Estimated by a model fitted to DFT

With ML-HSE06, we obtain for a nearest-neighbor pair of Na on the Sn site and Mg replacing a Sn atom in α-SnO in P4/nmm a binding energy (positive if they attract) (Fermi level at mid-gap) of 0.15 eV.
Calculations on the Na_Si-N_i pair in 4H-SiC in P63mc with estimated HSE06 yield an energy gain upon Na_Si(+1) + N_i(+1) → Na_Si–N_i(+2) of 1.83 eV.
With ML-estimated HSE06, we obtain for Be on the C sublattice and the Be-on-C substitution on neighbouring sites in diamond a binding energy (positive if they attract) (between neutral defects) of 4.23 eV.
Calculations on As occupying one O site directly beside substitutional I on the O site in ZrSiO4 in I41/amd with ML-estimated HSE06 yield a binding energy (attraction positive) for As_O(+3) + I_O(+1) → As_O–I_O(+4) of 0.18 eV.
With ML-estimated HSE06, we obtain for Zn replacing a Ti atom next to a vacant Ti site in anatase TiO2 a binding energy (positive if they attract) (between neutral defects) of 0.98 eV.
With estimated HSE06, we obtain for a complex of a Sr_Si substitution and a F atom at an interstitial site in alpha-quartz SiO2 a fixed-charge binding energy for Sr_Si(+1) + F_i(+1) → Sr_Si–F_i(+2) of 2.11 eV.
With estimated HSE06, we obtain for tantalum substituting for gallium paired with the arsenic vacancy in zinc-blende GaAs in F-43m a binding energy (positive if they attract) (Ta_Ga(+2) + v_As(+1) → Ta_Ga–v_As(+3)) of -0.07 eV.
Calculations on a nearest-neighbor pair of sulfur substituting for selenium and hafnium substituting for tungsten in bulk 2H-WSe2 with estimated HSE06 yield a binding energy with the Fermi level at mid-gap of 0.11 eV.
Calculations on the nearest-neighbour configuration of Ti at a site normally held by W and substitutional Ti on the W site in bulk 2H-WS2 with ML-estimated HSE06 yield a pair binding energy (Ti_W(-1) + Ti_W(-1) → Ti_W–Ti_W(-2)) of -0.16 eV.
With surrogate HSE06, we obtain for the La_Hf-V_Hf pair in polar orthorhombic HfO2 in Pca21 a binding energy in the neutral charge state of 1.28 eV.
Calculations on Zr at a Sc site paired with interstitial H in bixbyite Sc2O3 with surrogate HSE06 yield a binding energy in the neutral charge state of 3.61 eV.
Calculations on the 1NN complex of one La atom in place of a host Si atom with C occupying one Si site in SiGe, ordered as zinc blende (the real alloy is random) with surrogate HSE06 yield a pair binding energy (C_Si(0) + La_Si(-1) → C_Si–La_Si(-1)) of 0.53 eV.
Calculations on substitutional Be on the In sublattice next to an extra, interstitial Be atom in zinc-blende InP with estimated HSE06 yield a neutral complex dissociation energy of 2.49 eV.
Calculations on the Ca_Mg-Mg_i pair in rock-salt MgO with ML-HSE06 yield a binding energy (positive if they attract) (between neutral defects) of 0.35 eV.
Calculations on Ca on Al's site next to interstitial Cl in wurtzite AlN with ML-HSE06 yield a binding energy for E_F pinned at the valence band's top of 0.38 eV.
With estimated HSE06, we obtain for the 1NN complex of an interstitial Cu atom with one N atom in place of a host As atom in zinc-blende BAs a neutral complex dissociation energy of 1.36 eV.
Calculations on F on the O site beside As substituting for Si in Si2N2O in Cmc21 with surrogate HSE06 yield a binding energy (positive if they attract) (As_Si(+1) + F_O(+1) → As_Si–F_O(+2)) of -0.88 eV.
Calculations on the B_Ga substitutional defect next to Cl at a site normally held by O in β-Ga2O3 in C2/m with ML-predicted HSE06 yield a complex binding energy, B_Ga(0) + Cl_O(+1) → B_Ga–Cl_O(+1) of 0.84 eV.
With ML-estimated HSE06, we obtain for the Sn_Zn-Zn_O complex in wurtzite ZnO in P63mc a binding energy for Sn_Zn(+2) + Zn_O(+2) → Sn_Zn–Zn_O(+4) of -1.19 eV.
Calculations on W on the Zn sublattice paired with C on the Te sublattice at nearest-neighbour distance in ZnTe in F-43m with ML-predicted HSE06 yield a charge-neutral pair binding energy of 2.63 eV.
Calculations on a complex of phosphorus at a zirconium site and tellurium at an oxygen site in monoclinic ZrO2 in P21/c with ML-predicted HSE06 yield a pair binding energy (P_Zr(+1) + Te_O(+6) → P_Zr–Te_O(+7)) of 0.83 eV.
With ML-predicted HSE06, we obtain for As on N's site next to Y on Si's site in β-Si3N4 a charge-neutral pair binding energy of 1.37 eV.
With ML-estimated HSE06, we obtain for the Mo_In substitutional defect paired with substitutional Mo on the In site at nearest-neighbour distance in bixbyite In2O3 in Ia-3 a binding energy, neutral complex from neutral partners of -0.67 eV.
Calculations on a nearest-neighbor pair of a cobalt atom at an interstitial site and tin in place of one calcium atom in CaF2 in Fm-3m with ML-HSE06 yield a binding energy (positive if they attract) (between neutral defects) of 0.88 eV.